Estimates, from a fitted model

# ML-estimated C_44 [GPa]; ML-estimated Debye θ [K]; ML-estimated shear modulus [gigapascals]; ML-estimated Young's modulus [GPa]; ML-estimated compression modulus [GPa]
Al1 Fe2 S1: 90 461 75 190 138
H2 S5 Sn3 Sr1: 19 203 15 36 24.7
CoGd2O4: 69 386 64 160 144
Be2 Cs6 I22 Re3: 5.7 98.5 5.6 14 11.6
K2PdBr6: 9 142 6.7 17 16.2
Br6 Y1: 4.1 117 4.7 12 9.3
Ag1 Al3 F19 Na9: 23 413 24 61 52
Si0.71Fe0.29: 120 712 120 290 162
Mn2.43Fe0.47Ca0.12Sc1.881Cr0.099Si3O12: 70 623 72 180 154
Al2 O6 Te1: 160 808 150 370 232
Cs4 F18 Ni3 Pt2: 18 224 18 46 36.5
Cl9 In2 Ni1 Rb1: 7.3 170 8 22 17.5
Ta0.35Ti0.65N: 170 617 180 450 309
Br10 K1 Yb3: 8.0 135 9 24 17.4
P2Se: 9 209 11 26 14.1
Cl5 Cr1 Na2: 11 239 10 25 18.8
BTl: 13 176 24 62 61
Ge1 Rh3: 90 343 80 230 240
HfNbV [Im-3m]: 31 209 34 90 129
Co0.57Al2.43Te4: 23 206 17 44 31.0
Cu2 Ga1 Mn1: 90 300 43 110 108
Cs1 O2 Tl1: 22 207 24 65 74
Ag1 Ga1 Se5 Sn3: 16 186 17 44 38.8
PbMg0.63Nb0.37O3: 65 354 59 150 109
In1 Si2 Tb2: 55 294 45 110 80
SCl5.76I0.24: 4.6 148 4.1 11 7.8
Ba1 Co2 F11 K1 Rb4: 19 295 22 53 43.7
Fe6 Sn6 Yb1: 50 327 58 150 103
Cr0.7Mo0.3: 100 537 110 290 198
V0.87Cr0.13: 36 405 48 120 165
Ca2FeAuNO3: 38 328 42 110 98
Ca0.081Mg0.0552Al1.9Zn0.0138Fe2.925Si3O12: 90 712 90 230 178